Estimates for ideal, clean interfaces

With surrogate r2SCAN+rVV10, we obtain for Pm-3m ErMg(111) deposited on P4/mbm Nb3Si2(100) a work of separation of 3.12 J/m².
With surrogate r2SCAN+rVV10, we obtain for P-6m2 NbN(10-10) on Pnma LaYO3(100) (remark: this method failed a lab check: work of separation) a work of separation of 1.39 J/m².
Calculations on Ba(110) deposited on VSi-terminated V3Si(001) with surrogate r2SCAN+rVV10 (remark: this method has passed no lab check, and failed one on pairs that react) yield a work of separation of 2.02 J/m².
Calculations on Fm-3m Co(111) deposited on P-31c Ti3O(0001) with surrogate r2SCAN+rVV10 yield a work of separation of 5.32 J/m².
Calculations on P63mc InN(0001)A deposited on P21/c Bi2O3(010) with surrogate r2SCAN+rVV10 yield a work of separation of 0.78 J/m².
Calculations on P6222 NbSi2(10-10) deposited on Fddd Ag2SO4(011) with surrogate r2SCAN+rVV10 (remark: this method failed a lab check: work of separation) yield a work of separation of 2.07 J/m².
With surrogate r2SCAN+rVV10, we obtain for Fm-3m LaMg3(100) deposited on I4/mmm Sr4As2O(001) (remark: this method failed a lab check: work of separation) a work of separation of 0.87 J/m².
With surrogate r2SCAN+rVV10, we obtain for Ag(111) on Li-ended LiAlO2(101) (γ-LiAlO2 structure) (remark: this method failed a lab check: a work of adhesion's change between two substrates) a work of separation of 0.52 J/m².
Calculations on R-3c Ba3W2O9(01-12) deposited on Cmc21 BaZnF4(010) with surrogate r2SCAN+rVV10 yield a work of separation of 0.66 J/m².
Calculations on R-3m PdCoO2(01-12) deposited on R-3m NaHF2(01-12) with surrogate r2SCAN+rVV10 (remark: this method failed a lab check: work of separation) yield a work of separation of 0.59 J/m².
Calculations on Pbcn V2C(010) deposited on Pnma NiSi(011) with surrogate r2SCAN+rVV10 yield a work of separation of 4.02 J/m².
Calculations on I4/mmm WSi2(001) deposited on Pnma Rb2ZnCl4(001) with surrogate r2SCAN+rVV10 (remark: this method failed a lab check: work of separation) yield a work of separation of 0.4 J/m².
Calculations on P-6m2 TaN(10-10) deposited on Pnma YCuS2(100) with surrogate r2SCAN+rVV10 (remark: this method failed a lab check: work of separation) yield a work of separation of 0.32 J/m².
Calculations on Fd-3m Bi2Ir2O7(100) deposited on P-1 HfZrO4(001) [baddeleyite (001)] with surrogate r2SCAN+rVV10 (remark: this method failed a lab check: work of separation) yield a work of separation of 1.15 J/m².
Calculations on Cm InGa3N4(010) [wurtzite (11-20)] on R-3m RbErO2(0001) with surrogate r2SCAN+rVV10 yield a work of separation of 0.47 J/m².
Calculations on Na(110) deposited on ZnF2(110) with surrogate r2SCAN+rVV10 (remark: this method failed a lab check: a work of adhesion's change between two substrates) yield a work of separation of 1.5 J/m².